At the ML-r2SCAN+rVV10 level, LaPr$_2$AlN$_4$ (Ima2) (remark: without LO-TO splitting) shows a highest-frequency Γ mode without LO–TO splitting of 695 cm^-1.
According to an ML model of the study of a defect (r2SCAN+rVV10, against HSE06's band edges, with one trapped carrier's self-interaction removed), interstitial F in AgMg2GaTe4 (I-42m) (remark: further charges may be stable) has a defect formation energy at mid-gap under the most favorable growth conditions of 1.01 eV.
At the ML-r2SCAN+rVV10 level, a neutral Cs monovacancy (VCs) in K$_3$CsPr$_4$Te$_8$ (R$\bar{3}$m) (Cs-rich) shows an E$_f$ of 3.37 eV.
At the ML-DFT-r2SCAN level, a neutral O monovacancy (VO) in Bi$_2$SiO$_5$ (bismuth metasilicate) (Pnnm) (O-rich) shows an E$_f$ of 3.77 eV.
According to ML-r2SCAN+rVV10, Ir(001) on YOF(0001) (rhombohedral oxyfluoride structure) (remark: this method failed a lab check) has an interfacial work of separation of 0.56 J m-2.
At the ML-DFT-HSE06 level, the (001) face of Tb$_2$Ti$_2$O$_5$S$_2$ (I4/mmm) (from the bulk band edges) (remark: 4f levels left out) shows an ionization potential (IP) of 6.92 eV.
According to ML-DFT-r2SCAN, amorphous Si$_{0.6}$Sc$_{0.16}$Mg$_{0.13}$La$_{0.11}$O$_{1.73}$ (remark: a learned potential made the glass) has a predicted band gap E$_g$ including band-tail states of 4.39 eV.
At the ML-r2SCAN+rVV10 with HSE06 band edges level, cubic Si(110) on trigonal MgBr$_2$(0001) shows a valence band offset (Si relative to MgBr$_2$) of 2.64 eV.
At the ML-r2SCAN+rVV10 level, LiCu$_5$Al$_6$Te$_{12}$ (Pc) (remark: without LO-TO splitting) shows a highest-frequency Γ mode without LO–TO splitting of 368 cm^-1.
At the ML-r2SCAN+rVV10 level, orthorhombic Pt$_2$Ge$_3$(100) on tetragonal BaTiO$_3$(100) (remark: this method failed a lab check) shows an interfacial work of separation of 1.44 J m-2.
According to ML-DFT-r2SCAN, amorphous Zr41Y34Hf17Ti8 oxide (remark: a learned potential made the glass) has a DC dielectric constant of 21.7.
At the ML-DFT-r2SCAN level, BiCdO2Cl (P21/m) shows a static ε$_r$ of 15.2.
At the ML-r2SCAN with HSE06 band edges level, Sm at the Ni position in Sr₂NiIrO₆ (I4/m) (remark: further charges may be stable; 4f levels left out) shows an E(0/−) - E$_{VBM}$ of 1.83 eV.
According to ML-r2SCAN+U+rVV10, In$_2$AlF$_5$ (Cmcm) has a K$_0$ of 26.8 GPa.
At the ML-r2SCAN and r2SCAN+rVV10 level, RhSeF (P3m1) shows a high-frequency relative permittivity of 9.2.
According to ML-r2SCAN with HSE06 band edges, Hf replacing Y (HfY) in Cs$_3$CeY$_2$Te$_6$ (C2/m) (in the growth that favours it most) (remark: further charges may be stable) has a defect formation enthalpy with the Fermi energy at midgap of 0.19 eV.
At the ML-DFT-r2SCAN level, amorphous Fe$_{0.7}$Sr$_{0.16}$Sc$_{0.14}$ (remark: a learned potential made the glass) shows an energy of formation of 0.16 eV/atom.
According to ML-DFT-r2SCAN, Y$_4$Sc$_9$Cu$_4$S$_5$ (P$\bar{3}$m1) has a shear modulus of elasticity of 40.7 GPa.
At the ML-r2SCAN+rVV10 level, NOF$_3$ (trifluoroamine oxide) (P6$_3$mc) shows a K$_0$ of 8.8 GPa.
According to ML-r2SCAN+rVV10, Lu$_2$MgF$_{12}$ (P$\bar{1}$) has a valence-band hole effective mass of 10.8 m_0.
According to ML-RPBE, the (010) face of ordered Al$_{0.5}$Ga$_{0.5}$ (Cmcm) has a DFT-RPBE adsorption energy E$_{ads}$ of N of -0.29 eV.
At the ML-DFT-r2SCAN level, Ba$_8$Ag$_2$SeTe (P2/m) shows an intraband plasma frequency of 1.33 eV.
At the ML-DFT-r2SCAN level, Be-doped Mo at 700 K shows a Gibbs energy of GB segregation of -1.34 eV.
At the ML-r2SCAN+rVV10 level, Ba$_5$ScSe$_6$ (C2/m) shows a shear modulus of elasticity of 25.6 GPa.